Surrogate-model predictions

1. LuNbO4(110) on a Na2HgO2(001) substrate: estimated r2SCAN+rVV10 work per unit area to separate the interface into two free surfaces 0.9 J/m^2
2. BaF2(111) on a Rb2Se(111) substrate: estimated r2SCAN+rVV10 work per unit area to separate the interface into two free surfaces 0.19 J/m^2